ML estimates (not calculations)

ZnPt4 (R-3m), (001) surface by an ML model of the study of adsorption in HSE06 (starting from r²SCAN's structures) → DFT-HSE06 adsorption energy of atomic hydrogen -0.58 eV
Ag₂Ru₂O₅ (P1) by ML-r2SCAN → predicted band gap 0.00 eV
Rb₄Pa₃UO₁₂ (Im3̄m) by ML-HSE06 → predicted band gap 3.86 eV
Co₃CdGa₃ (I4mm) by ML-r2SCAN → formation enthalpy -0.04 eV per atom
tantalum monoboride/aluminum phosphide (110) contact by ML-r2SCAN → interfacial energy per unit area (γ_int) 1.98 J/m^2
RbTl₃Fe₄C₈O₂₄ (P4̄m2) by ML-r²SCAN+U → mh* 12.3 m_0
FeYIrO₆ (P3̄1c) by ML-r²SCAN+U (remark: without LO-TO splitting) → highest-frequency Γ mode without LO–TO splitting 721 cm⁻¹
ordered Ga₀.₅Al₁.₅O₃ (R3̄), hydrogen in an interstitial position by an ML model of the study of a defect (r²SCAN, against HSE06's band edges) (remark: further charges may be stable) → defect formation enthalpy at mid-gap EF under the growth conditions most favourable to the defect 1.71 eV
Rb₂ZrSe₃ (Cmcm) by ML-r2SCAN → ε∞ (r2SCAN) 4.68
Sc₂GeS (Cmcm), Sc_Ge + Ge_Sc antisite pair, charge: 0 by ML-r2SCAN → antisite pair formation energy (nearby sites) 4.84 eV
SrHo₂Al₂O₇ (I4/mmm) by ML-r2SCAN (remark: 4f levels left out) → predicted band gap 4.51 eV
Ti2Po2Te4RuO18 (P21) by ML-r2SCAN → average electron effective mass 7.9 m_0